{"formula": "Li2NiRh2S6", "sg": "C2/m, monoclinic", "xc": "ML-r2SCAN with spin–orbit coupling", "valence spin splitting [meV]": 0.00}
{"formula": "RbTiO(AsO4)", "sg": "Pna21", "xc": "ML-r2SCAN with spin–orbit coupling", "valence spin splitting [meV]": 0.02}